# A fitted model's guesses for known or invented materials

crystal  symmetry  method  r2SCAN band gap before spin-orbit correction [eV]
B5H15ClO7P2  P-1  ML-r2SCAN  5.9
HfTeS₄  C2/m, #12  ML-r2SCAN  1.0